the cesium(110)/molybdenum trioxide (100) interface was studied in ML-r2SCAN+rVV10, where its shortest film–substrate distance equals 2.71 Å.
the LaGa$_2$(0001)/tantalum disilicide (10$\bar{1}$1) interface was studied in ML-r2SCAN+rVV10, where its shortest film–substrate distance equals 2.69 Å.